InAsP (P content 37.5%)/GaAsSb (Sb content 50%) heterojunction on a (110) InAs substrate | ML-HSE06+SOC (remark: this method failed a lab check) | conduction band step from InAs0.625P0.375 to GaAs0.5Sb0.5 0.18 eV
La3Bi7Ga4 (space group C2/m) | ML-r2SCAN meta-GGA | predicted VBM–CBM gap 0.00 eV
Pd3Pb/GaN (000-1) stack | ML-r2SCAN with HSE06 band edges (remark: this method failed a lab check) | electron barrier height 1.98 eV
Hf2C (space group P-31m) | ML-r2SCAN meta-GGA (remark: without LO-TO splitting) | ω_max(Γ) 592 cm⁻¹
amorphous Al0.74Si0.18Y0.08O1.59 | ML-HSE06 hybrid DFT (remark: a learned potential made the glass) | predicted E_gap (incl. tail states) 5.42 eV
Mo8P5/GaN (10-10) stack | ML-r2SCAN meta-GGA | interfacial energy per unit area (γ_int) 1.73 J/m²
Ba2FeSbO6 (space group Fm-3m) | ML-r2SCAN+U and HSE06 | low-frequency dielectric constant 24.1
Y/GaN (10-10) stack | ML-r2SCAN with HSE06 band edges (remark: this method failed a lab check) | electron barrier height 0.71 eV
HfTiAl2 (space group P4/mmm) | ML-r2SCAN meta-GGA | bare plasma frequency ωpl 4.74 eV
AlSb/AlSb heterojunction on a (001) InP substrate | ML-HSE06+SOC (remark: this method failed a lab check) | valence band step from the second layer to the first layer 0.01 eV
Co alloyed with F (T = 850 K) | ML-r2SCAN meta-GGA | GB segregation free energy -1.25 eV
amorphous Al74La26 oxynitride with 79% N | ML-r2SCAN with HSE06's shift (remark: a learned potential made the glass; this method failed a lab check) | predicted Tauc-plot optical bandgap 3.58 eV